Machine-learning estimates, not calculations

Te(101̄0) with a Gd₂BiO₂(101) overlayer / ML-r2SCAN+rVV10 (remark: this method failed a lab check: work of separation) / separation work 0.9 J/m^2
KDyS₂(0001) with a Lu(0001) overlayer / ML-r2SCAN+rVV10 (remark: this method failed a lab check: work of separation) / separation work 0.3 J/m^2
CoPt(100) with a PtGe(011) overlayer / ML-r2SCAN+rVV10 / separation work 3 J/m^2
Ti₆Ge₅(110) with a CrB(111) overlayer / ML-r2SCAN+rVV10 / separation work 3.9 J/m^2